Machine-learning estimates, not calculations

ScB$_2$(11$\bar{2}$0) deposited on Nb$_3$Au(100) by surrogate r²SCAN+rVV10 → W$_{sep}$ 4.62 J m⁻²
VNi$_3$(101) deposited on SrCl$_2$(111) by surrogate r²SCAN+rVV10 (remark: this method failed a lab check: work of separation) → W$_{sep}$ 0.78 J m⁻²
K(110) deposited on Nb$_4$AlC$_3$(0001) by surrogate r²SCAN+rVV10 → W$_{sep}$ 0.87 J m⁻²
TiN(001)–zircon-structured HfSiO$_4$(100) interface by surrogate r²SCAN+rVV10 (remark: this method failed a lab check: a work of adhesion's change between two substrates) → W$_{sep}$ 0.77 J m⁻²
R-3m RbErS2(10-14) on P-3m1 Tm2O2S(01-11) by surrogate r²SCAN+rVV10 → W$_{sep}$ 0.66 J m⁻²
P6/mmm LaCu2(0001) on Fd-3m HfW2(100) by surrogate r²SCAN+rVV10 → W$_{sep}$ 3.97 J m⁻²
CrB$_4$(001) deposited on TbMg(111) by surrogate r²SCAN+rVV10 → W$_{sep}$ 3.33 J m⁻²
Pt$_3$Si(10$\bar{1}$) deposited on Na$_3$OCl(110) by surrogate r²SCAN+rVV10 (remark: this method failed a lab check: work of separation) → W$_{sep}$ 1.61 J m⁻²
PrCd(110) deposited on InGaP$_2$(100) [zincblende (110)] by surrogate r²SCAN+rVV10 (remark: this method failed a lab check: work of separation) → W$_{sep}$ 2.16 J m⁻²
P6/mmm TaB2(0001) on I4/mcm Ir3Si(001) by surrogate r²SCAN+rVV10 → W$_{sep}$ 6.82 J m⁻²
YB$_2$(11$\bar{2}$0) deposited on TiC(100) by surrogate r²SCAN+rVV10 → W$_{sep}$ 2.3 J m⁻²
YIr$_2$(110) deposited on ZnSe$_2$(110) by surrogate r²SCAN+rVV10 (remark: this method failed a lab check: work of separation) → W$_{sep}$ 2.97 J m⁻²
TaTe$_2$(20$\bar{1}$) deposited on PtSn$_2$(110) by surrogate r²SCAN+rVV10 → W$_{sep}$ 0.55 J m⁻²
P42/mnm Ti2N(110) on P63/mmc CaIn2P2(0001) by surrogate r²SCAN+rVV10 (remark: this method failed a lab check: work of separation) → W$_{sep}$ 2.81 J m⁻²
Tl$_2$O(0001) deposited on TiS$_2$(0001) by surrogate r²SCAN+rVV10 → W$_{sep}$ 0.42 J m⁻²
Fddd TiSi2(010) on Fm-3m CoSi2(111) by surrogate r²SCAN+rVV10 → W$_{sep}$ 2.72 J m⁻²
Im-3m Ir3Ge7(110) on Fm-3m Ni(110) by surrogate r²SCAN+rVV10 → W$_{sep}$ 3.59 J m⁻²
Y(0001)–rock salt-structured NbN(110) interface by surrogate r²SCAN+rVV10 (remark: this method has passed no lab check, and failed one on pairs that react) → W$_{sep}$ 3.86 J m⁻²
BaNb$_4$O$_6$(100) deposited on Ti$_3$AlN(100) by surrogate r²SCAN+rVV10 → W$_{sep}$ 4.32 J m⁻²
Fe$_2$B(211) deposited on bcc W(110) by surrogate r²SCAN+rVV10 → W$_{sep}$ 5.18 J m⁻²
Ca$_4$Sb$_2$O(001) deposited on SrSi$_6$N$_8$(100) by surrogate r²SCAN+rVV10 → W$_{sep}$ 1.67 J m⁻²
Fm-3m Co2MnGe(110) on P4/mmm TiAlN2(110) [rock salt (100)] by surrogate r²SCAN+rVV10 → W$_{sep}$ 2.47 J m⁻²
P63/mmc Co(10-11) on Fd-3m LaNi2(110) by surrogate r²SCAN+rVV10 → W$_{sep}$ 3.3 J m⁻²
Ti(0001) deposited on SrMg$_2$As$_2$(0001) by surrogate r²SCAN+rVV10 (remark: this method failed a lab check: work of separation) → W$_{sep}$ 1.77 J m⁻²